1. Al3Zn9SiPb3 (P2/c): ML-r2SCAN+rVV10 electrical resistivity times electron mean free path (ρ·λ) for transport along the best axis 13 ×10⁻¹⁶ Ω m²
2. FeNi3Pd12 (P4/mmm): ML-r2SCAN ħω_p,min 5.4 eV
3. Mo2Ti3Rh2 (C2/m): ML-r2SCAN r.m.s. Fermi speed 3.6 ×10⁵ m/s
4. Sc6SnAs2S3 (C2/m): ML-r2SCAN density of states at the Fermi level 0.35 per eV per atom